Machine-learning estimates for real and hypothetical materials

## Li2SrCr2O8 [R-3m]
ML-r2SCAN + spin-orbit coupling results
r2SCAN E$_g$ w/ SOC: 2.89 eV

## Zn$_2$GaO$_4$ [#12]
ML-r2SCAN+U results
vibrational free energy at 100 K: 60.5 meV per atom

## BaHg4Ge6Se20 [C2]
ML-r2SCAN and r2SCAN+rVV10 results
α$_{el}$: 85 Å³ per formula unit

## V4WRu [P2/c]
ML-DFT-r2SCAN results
C$_{11}$: 393 GPa

## Pt₂Bi₈AlZr₂ [R3̄m]
ML-r2SCAN+rVV10 results
CIE L*: 82.7

## Ba$_{10}$Sr$_4$MnMo$_5$O$_{30}$ [#87]
ML-r2SCAN+U results
E(lowest non-FM order) − E(FM): -2 meV per magnetic atom

## IrTeS$_4$ [#10]
ML-r2SCAN+rVV10 results
C$_{13}$: 21 GPa

## InSi$_3$Ag$_3$Pd$_{12}$W$_2$ [#2]
ML-r2SCAN+rVV10 results
atomic volume: 15.3 Å³/atom

## KWO(P2O7) [P21/c]
ML-r2SCAN+U results
C$_{66}$: 24.6 GPa

## YAg$_{11}$SnSb$_3$ [#123]
ML-DFT-r2SCAN results
reflectance (λ = 550 nm): 56.3 %

## FeVNi$_{14}$ [#225]
ML-DFT-r2SCAN results
density of states at the Fermi energy: 1.11 per eV per atom

## Rb$_{13}$Ag$_2$P$_5$ [#100]
ML-r2SCAN+rVV10 and r2SCAN results
max. thickness-mode k²: 0.21 %

## Bi$_2$ZnMnO$_6$ [#146]
ML-r2SCAN+U shifted to the HSE06 gap results
n at 589 nm: 2.74

## Ti$_5$Nb$_3$V$_2$Ga$_4$Ru$_2$ [#99]
ML-DFT-r2SCAN results
λ at the reflectance dip: 454 nm

## ZnMn$_2$S$_4$ [#227]
ML-DFT-r2SCAN results
solar-weighted absorptance of an optically thick sample: 64.4 %

## ZnCrF4 [P21/c]
ML-r2SCAN+U results
vibrational free energy at 600 K: -96 meV per atom